Estimates from a network trained on simulations for possibly hypothetical materials (not calculations).

We ran ML-r²SCAN+rVV10 on the (10-11) surface of SrSn2P2 (space group P-3m1) and found that its work function is 3.53 eV.
We ran ML-r2SCAN meta-GGA on palladium titanium oxide (PdTiO4) (space group I4_1md, no. 109) (remark: without LO-TO splitting) and found that its top optical phonon is 778 cm-1.
We ran ML-r2SCAN meta-GGA on Pd3Pt2Ag3 intermetallic (space group Immm, no. 71) and found that its estimated band gap is 0.00 eV.
When a beryllium atom occupying an aluminum lattice site (BeAl) in aluminum phosphide (AlP) (space group F-43m, no. 216) is calculated with ML-HSE06 hybrid DFT (remark: further charges may be stable), the transition level above valence band (0/-1) is 0.15 eV.
We ran ML-PBE0 on Ti16Sn3TeO40 (space group P1) and found that its static permittivity is 45.8.
When CaAgZn3 intermetallic (space group I4mm, no. 107) is calculated with ML-r2SCAN meta-GGA, the energy of formation is -0.21 eV/atom.
When lanthanum iron protactinium oxide (LaFe2PaO8) (space group I-4m2, no. 119) is calculated with ML-HSE06 hybrid DFT (remark: without LO-TO splitting), the top optical phonon is 798 cm-1.
We ran ML-r2SCAN meta-GGA on a (110)-oriented surface of LaMn intermetallic (space group Pm-3m, no. 221) and found that its adsorption energy of NH3 by r2SCAN is -0.71 eV.
When a bilayer of FeCl2 is calculated with ML-r²SCAN+rVV10 (remark: this method failed a lab check), the work of separation is 0.207 J/m².
We ran ML-r²SCAN on a learned potential's paths on oxygen diffusion via vacancies in Y4CON2 (space group I4/mmm, no. 139) (path: the easiest) and found that its migration barrier is 3.00 eV.
When lanthanum nickel rhodium arsenide (LaNi3Rh3As4) (space group P-6m2, no. 187) is calculated with ML-r2SCAN meta-GGA, the bulk modulus is 169 GPa.
When a film of Mg2SiO4(101) on Ca2ZnN2(110) is calculated with ML-r²SCAN+rVV10 with HSE06 band edges, the valence offset (film less substrate) is -2.82 eV.